Machine-learning estimates, not calculations

When cubic La (100) on top of NiSi (011) is calculated with ML-r2SCAN+rVV10, the work per unit area to separate the interface into two free surfaces is 3.11 J/m2.